Estimates for ideal, clean interfaces

Task: estimate the surrogate r²SCAN+rVV10 result for cubic ThP(100)/orthorhombic SrSi6N8(100) (remark: this method failed a lab check: work of separation).
Answer: work of separation 1.64 J/m²

Q: What does surrogate r²SCAN+rVV10 give for tetragonal NbAs(103)/cubic TmMg(110)?
A: The work of separation is 2.67 J/m².